# Properties predicted by machine learning

Calculations on a HfKF$_{5}$(100) slab [Immm, #71] (from the bulk band edges) with ML-HSE06 yield an ionization energy of 9.79 eV.
Calculations on a UAg$_{4}$O$_{5}$(100) slab [I4/m, #87] (from the bulk band edges) with ML-r2SCAN yield an ionization energy of 5.41 eV.
Calculations on an AlInNi$_{2}$O$_{5}$(001) slab [P2$_{1}$/m, #11] (from the bulk band edges) with ML-HSE06 yield an ionization energy of 6.79 eV.
Calculations on the (110) surface of Cu2MgSnS4 [Pmn21] (from the bulk band edges) with ML-HSE06 yield an ionization energy of 5.67 eV.
Calculations on the (011) surface of Y6RuBr10 [P-1] (from the bulk band edges) with ML-r²SCAN+rVV10 yield an ionization energy of 4.00 eV.
Calculations on a Ra$_{4}$As$_{2}$O(001) slab [I4/mmm, #139] (from the bulk band edges) with ML-r²SCAN+rVV10 yield an ionization energy of 3.07 eV.
Calculations on an ordered Sr$_{0.875}$Ca$_{0.125}$CuS$_{2}$O$_{6}$(1-10) slab [P-1, #2] (from the bulk band edges) with ML-HSE06 yield an ionization energy of 6.76 eV.
With ML-HSE06, we obtain for a KB$_{5}$O$_{9}$H$_{2}$(102) slab [P2$_{1}$/c, #14] (from the bulk band edges) an ionization energy of 8.40 eV.
With ML-r2SCAN, we obtain for a NbCu$_{3}$SeS$_{3}$(01-12) slab [R3m, #160] (from the bulk band edges) an ionization energy of 4.90 eV.
Calculations on a NiBi$_{2}$SiS$_{6}$(110) slab [P2$_{1}$/c, #14] (from the bulk band edges) with ML-HSE06 yield an ionization energy of 6.22 eV.
Calculations on a Mo$_{8}$Cu$_{3}$Li$_{3}$O$_{16}$(001) slab [P1, #1] (from the bulk band edges) with ML-r²SCAN+U yield an ionization energy of 4.60 eV.
Calculations on a FeYO$_{3}$(011) slab [Pnma, #62] (from the bulk band edges) with ML-r²SCAN+U yield an ionization energy of 5.63 eV.
With ML-HSE06, we obtain for the (20-1) surface of Ag2La2SeS3 [C2] (from the bulk band edges) an ionization energy of 5.75 eV.
With ML-r²SCAN+rVV10, we obtain for a BiS$_{2}$(20-1) slab [C2/m, #12] (from the bulk band edges) an ionization energy of 5.31 eV.
With ML-HSE06, we obtain for the (001) surface of CaMg2Te2 [P21/m] (from the bulk band edges) an ionization energy of 3.81 eV.
Calculations on an Ir$_{5}$CsS$_{8}$(111) slab [C2/m, #12] (from the bulk band edges) with ML-r2SCAN yield an ionization energy of 4.37 eV.
With ML-r2SCAN, we obtain for an olivine-type Ca$_{2}$GeS$_{4}$(100) slab (from the bulk band edges) an ionization energy of 6.91 eV.
Calculations on a MoNdO$_{4}$Cl(100) slab [P2$_{1}$/c, #14] (from the bulk band edges) with ML-HSE06 (remark: 4f levels left out) yield an ionization energy of 9.26 eV.
With ML-r²SCAN+rVV10, we obtain for a SbOF$_{3}$(011) slab [P-1, #2] (from the bulk band edges) an ionization energy of 10.34 eV.
With ML-HSE06, we obtain for a NpSr$_{2}$Tl$_{3}$Se$_{6}$(001) slab [C2/m, #12] (from the bulk band edges) an ionization energy of 4.73 eV.
Calculations on an O$_{24}$H$_{20}$PNa(110) slab [I-42m, #121] (from the bulk band edges) with ML-HSE06 yield an ionization energy of 7.96 eV.
Calculations on a Mo$_{2}$Cs$_{2}$O$_{7}$(1-11) slab [P-1, #2] (from the bulk band edges) with ML-r2SCAN yield an ionization energy of 7.06 eV.
Calculations on an ordered Ga$_{0.75}$Al$_{0.25}$Se(11-20) slab [P3m1, #156] (from the bulk band edges) with ML-r²SCAN+rVV10 yield an ionization energy of 5.30 eV.
Calculations on the (010) surface of CdMnTe2 [Pmn21] (from the bulk band edges) with ML-r²SCAN+rVV10 yield an ionization energy of 5.65 eV.
With ML-r²SCAN+rVV10, we obtain for the (100) surface of C2H8Br2CuN4 [C2/c] (from the bulk band edges) an ionization energy of 5.76 eV.
Calculations on a MnCu$_{2}$Ra$_{2}$O$_{2}$S$_{2}$(001) slab [I4/mmm, #139] (from the bulk band edges) with ML-HSE06 yield an ionization energy of 4.30 eV.
With ML-r²SCAN+rVV10, we obtain for an AlBeAsSe(11-20) slab [R3m, #160] (from the bulk band edges) an ionization energy of 5.62 eV.
Calculations on a C$_{6}$H$_{14}$N$_{4}$O$_{6}$(010) slab [P2$_{1}$/c, #14] (from the bulk band edges) with ML-r2SCAN yield an ionization energy of 6.27 eV.
Calculations on a Cd$_{2}$MgLu$_{2}$Se$_{6}$(101) slab [I-42d, #122] (from the bulk band edges) with ML-HSE06 yield an ionization energy of 6.32 eV.
With ML-HSE06, we obtain for a RhSiTe(001) slab [P2$_{1}$/c, #14] (from the bulk band edges) an ionization energy of 5.27 eV.
Calculations on a Rh$_{7}$BiBa$_{8}$F$_{40}$(10-2) slab [P-1, #2] (from the bulk band edges) with ML-HSE06 yield an ionization energy of 6.75 eV.
With ML-r2SCAN, we obtain for a C$_{10}$H$_{14}$F$_{3}$NO$_{3}$S(100) slab [P2$_{1}$, #4] (from the bulk band edges) an ionization energy of 5.99 eV.